crystal	symmetry	functional	estimated energy band gap [eV]
C11H8N4	P21/m	ML-G0W0 with spin-orbit coupling	4.53
CuCo2P2O8	P-1	ML-HSE06	3.49
C7H10NO6P	P-1	ML-HSE06	4.38
TiAlYO5	P-1	ML-HSE06	4.77
AlMgBi2O6	P2_1/c	ML-HSE06	0.00
MnKSeI	P2_1/c	ML-HSE06	3.59
Sr3CrNb2O9	P-3m1	ML-HSE06	0.00
HgCaTe2	R3m	ML-GW (G₀W₀@HSE06)	1.31
TlRh2O4	Fd-3m	ML-HSE06	0.00
Zr7Mn2Si10	R3m	ML-HSE06	0.00
BaSeS3	Pnma	ML-HSE06	2.47
MnPa2O7	R-3m	ML-HSE06	2.98
Na3BaVO5	Pmmm	ML-DD-RSH-CAM with spin-orbit coupling	6.22
Pd2InLa6O3	P-4	ML-HSE06	0.00
Sr2Ca2Cu2Sb3As	P-31m	ML-HSE06	0.00
NaGd4S5	C2/m	ML-HSE06	0.00
CdAl4Sb4S	R3m	ML-HSE06	1.34
TcPbO3	R3m	ML-HSE06	2.27
AlK2NaS3	Pnma	ML-HSE06+D3	4.17
Ti5P6O25	R3	ML-HSE06	4.55
Zn2Sb6Te4Se5S2	P-3m1	ML-HSE06	0.59
ordered Rb0.75Na0.25Se	Immm	ML-HSE06	1.62
WMnCu6Se8	F-43m	ML-HSE06	0.00
NbSr2N3	Cmc2_1	ML-HSE06	3.33